orthorhombic Ba3In3Al2 (space group Cmcm); ML-r2SCAN; spectral extent of optical hyperbolicity: 0.000 eV
tetragonal Sc3PtLu3Ge2 (space group P4/mmm); ML-r2SCAN; spectral extent of optical hyperbolicity: 0.000 eV
triclinic Tc4Pd15In (space group P-1); ML-r2SCAN; spectral extent of optical hyperbolicity: 0.000 eV
monoclinic Sr2Al5Zn4Pt (space group Pm); ML-r2SCAN; spectral extent of optical hyperbolicity: 0.000 eV